Properties predicted by machine learning for materials that may not exist (not first-principles results).

With ML-r²SCAN, we obtain for the ZrSi/GaN(000-1) interface an interfacial energy γ of 0.6 J m-2. With ML-r²SCAN, we obtain for the Cu3Se2/6H-SiC(0001) interface an interfacial energy γ of 1.5 J m-2. With ML-r²SCAN, we obtain for the Ir2Si/BAs(001) interface an interfacial energy γ of 1.0 J m-2. With ML-r²SCAN, we obtain for the ScAs/4H-SiC(000-1) interface an interfacial energy γ of 2.1 J m-2. Calculations on the TaPd2/InAlAs2(001) interface with ML-r²SCAN yield an interfacial energy γ of 0.7 J m-2. Calculations on the Ta2Si/α-Ga2O3(0001) interface with ML-r²SCAN yield an interfacial energy γ of -1.0 J m-2. Calculations on the Ta2C/AlP(001) interface with ML-r²SCAN yield an interfacial energy γ of 1.2 J m-2. With ML-r²SCAN, we obtain for the Zr2Cu/Ga2AsP(110) interface an interfacial energy γ of -1.0 J m-2. With ML-r²SCAN, we obtain for the RhGe/BeTe(110) interface an interfacial energy γ of 1.2 J m-2. With ML-r²SCAN, we obtain for Ti2Ga3 on Si(111), with segregated C an interfacial energy γ of 0.9 J m-2. With ML-r²SCAN, we obtain for the Sc/β-Ga2O3(010) interface an interfacial energy γ of -6.3 J m-2. With ML-r²SCAN, we obtain for the YSe/GaN(0001) interface an interfacial energy γ of 0.6 J m-2. With ML-r²SCAN, we obtain for ScSn2 on β-Ga2O3(100) an interfacial energy γ of -3.0 J m-2. With ML-r²SCAN, we obtain for ErAs on InAlP2(001) an interfacial energy γ of 0.3 J m-2. With ML-r²SCAN, we obtain for the ErGa3/AlN(0001) interface an interfacial energy γ of 1.4 J m-2. Calculations on RuGa on AlSb(001) with ML-r²SCAN yield an interfacial energy γ of 0.5 J m-2. With ML-r²SCAN, we obtain for the ZrNi3/6H-SiC(000-1) interface an interfacial energy γ of 1.3 J m-2. Calculations on the La2Sn5/InAlP2(110) interface with ML-r²SCAN yield an interfacial energy γ of 0.2 J m-2. Calculations on the Yb3Si5/N-terminated diamond(100) interface with ML-r²SCAN yield an interfacial energy γ of 2.4 J m-2. Calculations on the MoSi2/AlAs(001) interface with ML-r²SCAN yield an interfacial energy γ of 2.1 J m-2. With ML-r²SCAN, we obtain for the Zr2Ag/GaN(000-1) interface an interfacial energy γ of -0.7 J m-2. With ML-r²SCAN, we obtain for ZrGa on Ge(110) an interfacial energy γ of 0.1 J m-2. With ML-r²SCAN, we obtain for the PtGa2/ZnO(10-10) interface an interfacial energy γ of 0.9 J m-2. With ML-r²SCAN, we obtain for the TiB/AlP(001) interface an interfacial energy γ of 1.1 J m-2. Calculations on the Ag3In/BAs(110) interface with ML-r²SCAN yield an interfacial energy γ of 1.2 J m-2. With ML-r²SCAN, we obtain for the Nb4N5/In2AsP(001) interface an interfacial energy γ of 1.5 J m-2. With ML-r²SCAN, we obtain for the Hf4CuSi4/H-terminated diamond(110) interface an interfacial energy γ of 1.0 J m-2. Calculations on VIr on AlGaSb2(001) with ML-r²SCAN yield an interfacial energy γ of 0.9 J m-2. Calculations on CaAg on InAlAs2(110) with ML-r²SCAN yield an interfacial energy γ of -1.0 J m-2. Calculations on the Sc2Pt/Si(111) interface with ML-r²SCAN yield an interfacial energy γ of 0.0 J m-2. Calculations on the Y2Au/GaN(10-10) interface with ML-r²SCAN yield an interfacial energy γ of -0.9 J m-2. With ML-r²SCAN, we obtain for the Pd5B2/Si(100) interface, with interfacial Au an interfacial energy γ of 0.2 J m-2.